- AgCuReCl6 in P21: ML-r2SCAN bulk elastic modulus 20.7 GPa
- Nb2SrRbO6 in P4/mmm: ML-r²SCAN+rVV10 bulk elastic modulus 195 GPa
- HgCuTe2 in I-42d: ML-r2SCAN bulk elastic modulus 50.7 GPa
- Mg3Yb4H14 in P-62m: ML-r2SCAN bulk elastic modulus 58 GPa
- InTi3KSb4 in P6/mmm: ML-r²SCAN+rVV10 bulk elastic modulus 35.4 GPa
- Sr2DyMoO6 in P21/c: ML-r²SCAN+U bulk elastic modulus 148 GPa
- SrMgPd2 in R-3m: ML-r2SCAN bulk elastic modulus 56 GPa
- Zr3La3Te10As2 in P3: ML-r2SCAN bulk elastic modulus 45.7 GPa
- Pd5Ni4 in Immm: ML-r²SCAN+rVV10 bulk elastic modulus 194 GPa
- ZrP2O5F4 in P21/m: ML-r²SCAN+rVV10 bulk elastic modulus 23.7 GPa
- Hf4Be4AlGe3 in P-6m2: ML-r2SCAN bulk elastic modulus 140 GPa
- MnPrRbTe3 in Cmcm: ML-r²SCAN+rVV10 bulk elastic modulus 20.6 GPa
- ordered Ge0.25Si0.75C in P63mc: ML-r2SCAN bulk elastic modulus 221 GPa
- Mg9Mn6Si15Bi2Sb3 in P-3m1: ML-r2SCAN bulk elastic modulus 70 GPa
- La3AsSe3 in Pm-3m: ML-r2SCAN bulk elastic modulus 63 GPa
- AlLaBa2Se5 in Cmc21: ML-r²SCAN+rVV10 bulk elastic modulus 39.1 GPa